crystal & method & remark & result \\
\hline
C(111) [Fd-3m] covered by CoSb3(110) [Im-3], lattice match 2 & ML-r2SCAN+rVV10 with HSE06 band edges & - & valence-band edge of CoSb3 above that of C 1.18 eV \\
TlInSe2(100) [I4/mcm] covered by SiO2(101) [P4_12_12] & ML-r2SCAN+rVV10 with HSE06 band edges & - & valence-band edge of SiO2 above that of TlInSe2 -3.66 eV \\
BaBiO3(10-1) [C2/m] covered by TlBr(100) [Pm-3m] & ML-r2SCAN+rVV10 with HSE06 band edges & - & valence-band edge of TlBr above that of BaBiO3 -0.54 eV \\
AlN(11-20) [P6_3mc] covered by Na3P(0001) [P6_3/mmc] & ML-r2SCAN+rVV10 with HSE06 band edges & - & valence-band edge of Na3P above that of AlN 2.30 eV \\
TiCoSb(110) [F-43m] covered by AgAlO2(10-10) [P6_3/mmc] & ML-r2SCAN+rVV10 with HSE06 band edges & - & valence-band edge of AgAlO2 above that of TiCoSb -1.77 eV \\
SrMg2Sb2(0001) [P-3m1] covered by MgF2(101) [P4_2/mnm] & ML-r2SCAN+rVV10 with HSE06 band edges & - & valence-band edge of MgF2 above that of SrMg2Sb2 -6.59 eV \\
ScNiSb(110) [F-43m] covered by Zn3P2(001) [P4_2/nmc] & ML-r2SCAN+rVV10 with HSE06 band edges & - & valence-band edge of Zn3P2 above that of ScNiSb -0.40 eV \\
P-3m1 CaMg2N2(0001) on F-43m InP(110), fit 2 & ML-r2SCAN+rVV10 with HSE06 band edges & - & valence-band edge of CaMg2N2 above that of InP 0.23 eV \\
TbPO4(100) [I4_1/amd] covered by ThS2(001) [Pnma] & ML-r2SCAN+rVV10 with HSE06 band edges & 4f levels left out & valence-band edge of ThS2 above that of TbPO4 3.48 eV \\
I4/mmm Bi2O2Se(103) on P42/mnm SnO2(100) & ML-r2SCAN+rVV10 with HSE06 band edges & - & valence-band edge of Bi2O2Se above that of SnO2 2.42 eV \\
BaSnO3(110) [Pm-3m] covered by AlGaN2(100) [Pmc2_1] [wurtzite (11-20)] & ML-r2SCAN+rVV10 with HSE06 band edges & - & valence-band edge of AlGaN2 above that of BaSnO3 1.55 eV \\
Si3N4(11-20) [P6_3/m] covered by KBr(110) [Fm-3m], lattice match 3 & ML-r2SCAN+rVV10 with HSE06 band edges & - & valence-band edge of KBr above that of Si3N4 -0.48 eV \\
R-3m KErTe2(0001) on Fm-3m PbS(100) & ML-r2SCAN+rVV10 with HSE06 band edges & 4f levels left out & valence-band edge of KErTe2 above that of PbS 1.26 eV \\
FeS2(100) [Pa-3] covered by RbSmS2(10-11) [R-3m] & ML-r2SCAN+rVV10 with HSE06 band edges & 4f levels left out & valence-band edge of RbSmS2 above that of FeS2 -0.11 eV \\
InN(110) [F-43m] covered by AlGaN2(010) [Pmc2_1] [wurtzite (10-10)] & ML-r2SCAN+rVV10 with HSE06 band edges & - & valence-band edge of AlGaN2 above that of InN -0.70 eV \\
Fm-3m BaF2(110) on Imma MgB7(001), fit 2 & ML-r2SCAN+rVV10 with HSE06 band edges & - & valence-band edge of BaF2 above that of MgB7 -5.20 eV \\
RbLuS2(0001) [R-3m] covered by MgTe(10-10) [P6_3mc] & ML-r2SCAN+rVV10 with HSE06 band edges & - & valence-band edge of MgTe above that of RbLuS2 -2.76 eV \\
Fddd Sc2Te3(001) on P63mc GaN(11-20) & ML-r2SCAN+rVV10 with HSE06 band edges & - & valence-band edge of Sc2Te3 above that of GaN 1.92 eV \\
SrSnO3(010) [Pnma] covered by La2Hf2O7(110) [Fd-3m] & ML-r2SCAN+rVV10 with HSE06 band edges & - & valence-band edge of La2Hf2O7 above that of SrSnO3 0.06 eV \\
CaF2(111) [Fm-3m] covered by FeF2(101) [P4_2/mnm] & ML-r2SCAN+rVV10 with HSE06 band edges & - & valence-band edge of FeF2 above that of CaF2 4.59 eV \\
Cu3TaSe4(110) [P-43m] covered by Ca4As2O(001) [I4/mmm] & ML-r2SCAN+rVV10 with HSE06 band edges & - & valence-band edge of Ca4As2O above that of Cu3TaSe4 1.01 eV \\
Cu2O(110) [Pn-3m] covered by Ga7Te10(01-12) [R32], lattice match 2 & ML-r2SCAN+rVV10 with HSE06 band edges & - & valence-band edge of Ga7Te10 above that of Cu2O 0.18 eV \\
YOF(0001) [R-3m] covered by La2Pd2O5(100) [P4_2/m] & ML-r2SCAN+rVV10 with HSE06 band edges & - & valence-band edge of La2Pd2O5 above that of YOF 1.70 eV \\
Rb2S(111) [Fm-3m] covered by Rb2O(110) [Fm-3m] & ML-r2SCAN+rVV10 with HSE06 band edges & - & valence-band edge of Rb2O above that of Rb2S 0.96 eV \\